Predictions of a model fitted to DFT (not calculations).

Q: What does ML-r2SCAN+rVV10 give for 1T'-MoTe2(001) grown on platinum diselenide (0001) (remark: this method failed a lab check)?
A: The work of separation (WoS) is 0.4 J/m².

Q: What does ML-r2SCAN+rVV10 give for Fm-3m Fe3Al(100) on I-42d CuInSe2(101) (remark: this method failed a lab check)?
A: The work of separation (WoS) is 2.1 J/m².

Q: What does ML-r2SCAN+rVV10 give for calcium magnesium nitride (0001) grown on barium zirconate (110) (remark: this method failed a lab check)?
A: The work of separation (WoS) is 1.0 J/m².

Task: estimate the ML-r2SCAN+rVV10 result for barium zirconate (110) grown on rhombohedral copper aluminum oxide (01-12) (remark: this method failed a lab check).
Answer: work of separation (WoS) 1.1 J/m²

Task: estimate the ML-r2SCAN+rVV10 result for P63/mmc MoSe2(0001) on P-3m1 Ba5Nb4O15(0001) (remark: this method failed a lab check).
Answer: work of separation (WoS) 0.4 J/m²

Q: What does ML-r2SCAN+rVV10 give for V2B3(010) grown on gold(111), lattice match 2 (remark: this method failed a lab check)?
A: The work of separation (WoS) is 3.4 J/m².

Q: What does ML-r2SCAN+rVV10 give for R-3m SrCN2(01-12) on Ia-3d Gd3Ga5O12(110) (remark: this method failed a lab check)?
A: The work of separation (WoS) is 1.4 J/m².

Q: What does ML-r2SCAN+rVV10 give for ditantalum silicide (112) grown on tin monoxide (001) (remark: this method failed a lab check)?
A: The work of separation (WoS) is 1.4 J/m².

Task: estimate the ML-r2SCAN+rVV10 result for zirconium dihydride (101) grown on cubic zinc sulfide (111)A (remark: this method failed a lab check).
Answer: work of separation (WoS) 1.1 J/m²

Task: estimate the ML-r2SCAN+rVV10 result for Pm-3m BaSnO3(100) on Fm-3m YH2(111) (remark: this method failed a lab check).
Answer: work of separation (WoS) 2.4 J/m²

Task: estimate the ML-r2SCAN+rVV10 result for Pmmn CuTe(001) on Fd-3m Si(100) (remark: this method failed a lab check).
Answer: work of separation (WoS) 0.8 J/m²

Q: What does ML-r2SCAN+rVV10 give for Pnnm NiSb2(010) on Pnma Sb2S3(101) (remark: this method failed a lab check)?
A: The work of separation (WoS) is 0.4 J/m².

Task: estimate the ML-r2SCAN+rVV10 result for RbHoO2(0001) grown on titanium nitride (100) (remark: this method failed a lab check).
Answer: work of separation (WoS) 0.3 J/m²

Task: estimate the ML-r2SCAN+rVV10 result for P-3m1 ZrS2(0001) on Pm-3m BaSnO3(110) (remark: this method failed a lab check).
Answer: work of separation (WoS) 0.4 J/m²

Task: estimate the ML-r2SCAN+rVV10 result for diniobium carbide (100) grown on indium phosphide (111)B (remark: this method failed a lab check).
Answer: work of separation (WoS) 3.5 J/m²

Task: estimate the ML-r2SCAN+rVV10 result for rubidium iodide (110) grown on rhombohedral gallium oxide (0001), lattice match 3 (remark: this method failed a lab check).
Answer: work of separation (WoS) 0.6 J/m²

Q: What does ML-r2SCAN+rVV10 give for SRO(010) grown on silicon diselenide (100) (remark: this method failed a lab check)?
A: The work of separation (WoS) is 0.7 J/m².

Q: What does ML-r2SCAN+rVV10 give for Fm-3m Li3Sb(110) on I41/a SrWO4(112) (remark: this method failed a lab check)?
A: The work of separation (WoS) is 0.9 J/m².

Task: estimate the ML-r2SCAN+rVV10 result for zirconium ditelluride (0001) grown on monoclinic HZO(10-2) [ferroelectric hafnia (210)] (remark: this method failed a lab check).
Answer: work of separation (WoS) 0.4 J/m²

Task: estimate the ML-r2SCAN+rVV10 result for praseodymium hexaboride (111) grown on lithium iodide (111) (remark: this method failed a lab check).
Answer: work of separation (WoS) 0.4 J/m²

Task: estimate the ML-r2SCAN+rVV10 result for barium triselenide (100) grown on CaP2S6(111) (Pa-3) (remark: this method failed a lab check).
Answer: work of separation (WoS) 0.4 J/m²

Task: estimate the ML-r2SCAN+rVV10 result for cadmium bromide (0001) [4H polytype] grown on ruthenium aluminide (111) (remark: this method failed a lab check).
Answer: work of separation (WoS) 0.7 J/m²

Task: estimate the ML-r2SCAN+rVV10 result for AlInN2(010) [wurtzite (10-10)] grown on lithium cyanamide (101) (remark: this method failed a lab check).
Answer: work of separation (WoS) 1.0 J/m²

Task: estimate the ML-r2SCAN+rVV10 result for zinc tin phosphide (110) grown on hexagonal gallium nitride (11-20) (remark: this method failed a lab check).
Answer: work of separation (WoS) 1.3 J/m²

Q: What does ML-r2SCAN+rVV10 give for P63/mmc MoS2(0001) on Pm-3m HfIr3(110) (remark: this method failed a lab check)?
A: The work of separation (WoS) is 1.9 J/m².

Q: What does ML-r2SCAN+rVV10 give for Immm CsS(101) on C2/m Zn2V2O7(021) (remark: this method failed a lab check)?
A: The work of separation (WoS) is 0.5 J/m².

Q: What does ML-r2SCAN+rVV10 give for P63/mmc MnSb(10-10) on Pm-3m RuAl(110) (remark: this method failed a lab check)?
A: The work of separation (WoS) is 2.5 J/m².

Q: What does ML-r2SCAN+rVV10 give for copper tantalum telluride (100) grown on AlGaAs2(112) [zincblende (110)], lattice match 4 (remark: this method failed a lab check)?
A: The work of separation (WoS) is 0.5 J/m².

Q: What does ML-r2SCAN+rVV10 give for Ti2AlN(0001) grown on KPrO2(10-14) (remark: this method failed a lab check)?
A: The work of separation (WoS) is 1.3 J/m².

Q: What does ML-r2SCAN+rVV10 give for aluminum(111) grown on ilmenite-type calcium stannate (10-14) (remark: this method failed a lab check)?
A: The work of separation (WoS) is 1.6 J/m².

Q: What does ML-r2SCAN+rVV10 give for Pna21 MgSiN2(100) on P-3m1 La2O2S(0001) (remark: this method failed a lab check)?
A: The work of separation (WoS) is 1.9 J/m².

Task: estimate the ML-r2SCAN+rVV10 result for rhodium(100) grown on bismuth oxychloride (001) (remark: this method failed a lab check).
Answer: work of separation (WoS) 0.8 J/m²